1. CdAlGe5P3 [Imm2]: ML-HSE06 predicted minimum direct band gap 1.16 eV